Machine-learning estimates, not calculations

| Compound | Method | Remark | Work of separation [J/m²] |
|---|---|---|---|
| NbPd$_{3}$(001)/ZrAl$_{3}$(101) interface | ML-predicted r2SCAN+rVV10 | - | 4 |
| SrCaSi(001)/BAs(110) interface | ML-predicted r2SCAN+rVV10 | - | 1.06 |
| NiB(110)/Sr$_{3}$GeO(100) interface | ML-predicted r2SCAN+rVV10 | this method failed a lab check: work of separation | 1.88 |
| NiAl(110)/Fe(110) interface | ML-predicted r2SCAN+rVV10 | - | 4.39 |
| Cmc21 K2Se3(110) on C2/c YNbO4(22-1) | ML-predicted r2SCAN+rVV10 | - | 0.71 |
| Cmcm ZrSi2(021) on P4/mmm MnAl(001) | ML-predicted r2SCAN+rVV10 | - | 3.18 |
| TaN(10$\bar{1}$0) (P$\bar{6}$m2)/ScN(100) interface | ML-predicted r2SCAN+rVV10 | this method failed a lab check: work of separation | 1.06 |
| LuS(100)/Tm$_{2}$O$_{2}$S(0001) interface | ML-predicted r2SCAN+rVV10 | this method failed a lab check: work of separation | 1.96 |
| C2/c LiTa3O8(110) on I41/amd TbPO4(110) | ML-predicted r2SCAN+rVV10 | - | 0.71 |
| P63/mmc Hf(0001) on F-43m BP(111)B | ML-predicted r2SCAN+rVV10 | this method failed a lab check: work of separation | 3.91 |
| AuZn(110)/Ti$_{3}$Al(10$\bar{1}$0) interface | ML-predicted r2SCAN+rVV10 | - | 3.34 |
| NbIr$_{3}$(100)/MoP(0001) interface | ML-predicted r2SCAN+rVV10 | - | 6.15 |
| PbTi$_{3}$O$_{7}$(001)/K$_{2}$Se$_{3}$(110) interface | ML-predicted r2SCAN+rVV10 | - | 0.66 |
| TiC(100)/BaSnF6(01-12) stack | ML-predicted r2SCAN+rVV10 | this method failed a lab check: work of separation | 0.73 |
| LaRu$_{2}$(100)/Bi$_{2}$SiO$_{5}$(100) interface | ML-predicted r2SCAN+rVV10 | this method failed a lab check: work of separation | 3 |
| P-3m1 Zr5Te6(10-11) on P42/ncm AuBr(001) | ML-predicted r2SCAN+rVV10 | this method failed a lab check: work of separation | 0.27 |
| P42/mnm RuO2(110) on F-43m SiC(100) | ML-predicted r2SCAN+rVV10 | this method failed a lab check: work of separation | 4.64 |
| Zr(0001) on Bi2O3(010) (bismite structure) | ML-predicted r2SCAN+rVV10 | this method failed a lab check: a work of adhesion's change between two substrates | 3.55 |
| TiTe$_{2}$(0001)/Yb(111) interface | ML-predicted r2SCAN+rVV10 | - | 1.9 |
| Au(001) on an YOF(0001) substrate | ML-predicted r2SCAN+rVV10 | this method failed a lab check: a work of adhesion's change between two substrates | 0.47 |
| Ti$_{2}$O(0001)/AlAs(110) interface | ML-predicted r2SCAN+rVV10 | this method failed a lab check: work of separation | 2.73 |
| I-4 ZnIn2Se4(100) on P-4m2 Ga2AsP(001) [zincblende (100)] | ML-predicted r2SCAN+rVV10 | - | 0.8 |
| ZrTe$_{2}$(0001)/Ta$_{5}$N$_{6}$(0001) interface | ML-predicted r2SCAN+rVV10 | - | 1.78 |
| TiRu(100)/CaMg$_{2}$Bi$_{2}$(0001) interface | ML-predicted r2SCAN+rVV10 | this method failed a lab check: work of separation | 2.37 |
| Ti$_{3}$O(0001)/Cu(110) interface | ML-predicted r2SCAN+rVV10 | - | 4.1 |
| Ti$_{3}$AlC(110)/V(110) interface | ML-predicted r2SCAN+rVV10 | - | 4.55 |
| PbSe(111)/CaI$_{2}$(0001) interface | ML-predicted r2SCAN+rVV10 | - | 0.21 |
| Pc Ag2ZnSiS4(010) on P63/mmc LiO(10-10) | ML-predicted r2SCAN+rVV10 | - | 0.29 |
| TaB$_{2}$(0001)/BaH$_{2}$(001) interface | ML-predicted r2SCAN+rVV10 | this method failed a lab check: work of separation | 1.25 |
| YRh$_{2}$(100)/V$_{3}$Si(100) interface | ML-predicted r2SCAN+rVV10 | - | 4.51 |
| GaP(100)/Gd$_{3}$NbO$_{7}$(010) interface | ML-predicted r2SCAN+rVV10 | - | 0.96 |
| TiAl(001)/ZnAl$_{2}$O$_{4}$(110) interface | ML-predicted r2SCAN+rVV10 | this method failed a lab check: work of separation | 3.04 |